ML estimates (not simulated directly).

[ML-r2SCAN+rVV10] 2L-TaCoTe4 (remark: this method failed a lab check): work of separation = 0.357 J m⁻²